MgBaSi2O6 (Pbca)
functional: ML-r2SCAN
m*_DOS,h: 11 m_0

NaNi3Al4O12 (P212121)
functional: ML-r2SCAN
m*_DOS,h: 6 m_0

CaF12Ta2 (R-3)
functional: ML-r²SCAN+rVV10
m*_DOS,h: 32 m_0

O26Sc9W4 (C2/m)
functional: ML-r²SCAN+U
m*_DOS,h: 5 m_0

Cl8PdPtRb4 (Pmn21)
functional: ML-r²SCAN+rVV10
m*_DOS,h: 14 m_0

H24O4S2Sn11 (P1)
functional: ML-r²SCAN+rVV10
m*_DOS,h: 3.6 m_0

AlGeSc2Se3Si2Te4 (C2/m)
functional: ML-r2SCAN
m*_DOS,h: 1.3 m_0

K4O4Ti (P-1)
functional: ML-r2SCAN
m*_DOS,h: 14 m_0